Estimated by a model fitted to DFT

Q: What does estimated r²SCAN+rVV10 give for the R-3m Bi₄Se₃(0001)/Im-3m Mo(110) interface?
A: The W_sep is 2.2 J/m^2.

Q: What does estimated r²SCAN+rVV10 give for the P6₃/mmc Tm(10-10)/Fd-3m LiZn(110) interface?
A: The W_sep is 1.9 J/m^2.

Q: What does estimated r²SCAN+rVV10 give for Na(110) on KTaO3(110) (cubic perovskite structure) (remark: this method failed a lab check: a work of adhesion's change between two substrates)?
A: The W_sep is 0.8 J/m^2.

Task: estimate the estimated r²SCAN+rVV10 result for V(110) on SrF2(110) (fluorite structure) (remark: this method failed a lab check: a work of adhesion's change between two substrates).
Answer: W_sep 0.8 J/m^2

Task: estimate the estimated r²SCAN+rVV10 result for Im-3m Mo(110) on C2/c BiVO4(11-1) (remark: this method failed a lab check: work of separation).
Answer: W_sep 1.9 J/m^2

Q: What does estimated r²SCAN+rVV10 give for the Fm-3m LaSb(100)/P4/mmm FePt(101) interface?
A: The W_sep is 2.2 J/m^2.

Task: estimate the estimated r²SCAN+rVV10 result for the P4/nmm ZrSiSe(001)/P4₂/mnm RuO₂(110) interface.
Answer: W_sep 0.4 J/m^2

Q: What does estimated r²SCAN+rVV10 give for the P6₃mc MgTe(11-20)/Pnma SrH₂(100) interface?
A: The W_sep is 0.7 J/m^2.

Task: estimate the estimated r²SCAN+rVV10 result for Rh(111) in contact with Na₂O(111) (antifluorite type) (remark: this method failed a lab check: a work of adhesion's change between two substrates).
Answer: W_sep 0.6 J/m^2

Task: estimate the estimated r²SCAN+rVV10 result for P2/c ZnWO4(110) on P63mc ZnS(0001)A.
Answer: W_sep 1 J/m^2

Task: estimate the estimated r²SCAN+rVV10 result for the Fm-3m ZrN(100)/Fm-3m Pt(100) interface.
Answer: W_sep 4.3 J/m^2

Task: estimate the estimated r²SCAN+rVV10 result for the Im-3m Fe(111)/Fm-3m Ir₂P(111) interface.
Answer: W_sep 5 J/m^2

Task: estimate the estimated r²SCAN+rVV10 result for the Pnma Ni₃B(011)/Pm-3m TiTc(110) interface.
Answer: W_sep 4.9 J/m^2

Task: estimate the estimated r²SCAN+rVV10 result for the P6/mmm ZrB₂(11-20)/C2/c Pd₅B₂(100) interface.
Answer: W_sep 3.7 J/m^2

Task: estimate the estimated r²SCAN+rVV10 result for Fd-3m MgSc2S4(100) on Fm-3m RbI(100).
Answer: W_sep 0.4 J/m^2

Task: estimate the estimated r²SCAN+rVV10 result for the P-62m Pd₂Ge(10-10)/P4/nmm BaHCl(001) interface (remark: this method failed a lab check: work of separation).
Answer: W_sep 0.6 J/m^2